Estimates from a network trained on simulations for real and hypothetical materials.

crystal	space group	system	method	remark	result
NaHF₂ (sodium bifluoride)	R-3m	interstitial F	ML-r2SCAN with HSE06 band edges	further charges may be stable	donor ionization energy (0/+) 7.90 eV
KScF₄ (potassium tetrafluoroscandate)	Pnma	-	ML-r2SCAN meta-GGA	-	highest long-wavelength LO phonon frequency ωLO 620 cm-1
SrGeO2	P21/m	-	ML-r2SCAN+U and HSE06	-	Δn 0.246
MgAgPO₄	Cmcm	-	ML-r2SCAN meta-GGA	-	ΣI_IR 4398 km/mol
NiC₄N₆ (nickel dicyanamide)	Pnnm	-	ML-r2SCAN meta-GGA	-	magnetic moment per atom 0.113 μB per atom
Mg₅O₆	C2/m	at 300 K	ML-r2SCAN+U	-	lattice thermal diffusivity (D_lat) 6.0 mm²/s
BaTaNbS6	P3	at 300 K	ML-r2SCAN meta-GGA	-	percentage contribution of tunneling to thermal conductivity 13.7
Sc₈CPb₃Se₄	R-3m	-	ML-r2SCAN meta-GGA	-	total density of states (TDOS) at EF 0.350 per eV per atom
CaLu₄Ge₃O₁₃	P3	at 300 K	ML-r2SCAN meta-GGA	-	lattice thermal diffusivity (D_lat) 0.79 mm²/s
MgIrZnGa2	P4/nmm	-	ML-r2SCAN meta-GGA	-	σ_abs/V for a small spherical nanoparticle in water at λ = 400–700 nm 14.2 μm²/μm³
Pm-3m YMg (110)/I-43d Th₃P₄ (100)	-	-	ML-r2SCAN+rVV10	-	interface dipole potential 0.55 eV
Ho₂ZrRe₂Si₃	Cmcm	-	ML-r2SCAN meta-GGA	-	(ρλ)_max (worst transport axis) 53 ×10⁻¹⁶ Ω m²
Mn₂CoGe	P4/mmm	-	ML-r2SCAN meta-GGA	-	transverse speed of sound 2.94 km s⁻¹
Sc3Ti4Tc2Pd3	Fm-3m	-	ML-r2SCAN meta-GGA	-	R(650 nm) 55.9 %
SrMg₂Ir	Cmcm	-	ML-r2SCAN meta-GGA	-	elastic stiffness constant C33 72 GPa
Cr3FeSb3Pd4Pb2O24	Cmmm	-	ML-r2SCAN+U	-	conduction-band density-of-states effective mass 2.07 m0
Zr₃PdPt₂Sc₂Ga	Amm2	-	ML-r2SCAN meta-GGA	-	cohesion energy calculated with SO coupling 5.63 eV/atom
Mo₃PtS₈	F-43m	-	ML-r2SCAN meta-GGA	-	maximum on-site magnetic moment 0.43 Bohr magnetons
Ag3TeS3F	R3m	at 300 K	ML-r2SCAN meta-GGA	-	phonon frequency below which 50% of the heat is carried 24.9 cm-1
HfRh₂Bi	P4/mmm	-	ML-r2SCAN meta-GGA	-	percentage of solar radiation absorbed by an opaque slab 44.0 %
YHfZn	Cmcm	-	ML-r2SCAN meta-GGA	-	density of states at the Fermi energy including spin-orbit interaction 0.73 per eV per atom
MgAu₂Ga	P4/mmm	-	ML-r2SCAN meta-GGA	-	DOS at EF 0.258 per eV per atom
Ti₁₂NbGaSbAs₂	P-62m	-	ML-r2SCAN meta-GGA	-	ΔHf (incl. SOC) -0.46 eV/atom
Ni₂SiS₄	R3m	-	ML-r2SCAN+rVV10	-	maximum on-site magnetic moment 1.31 Bohr magnetons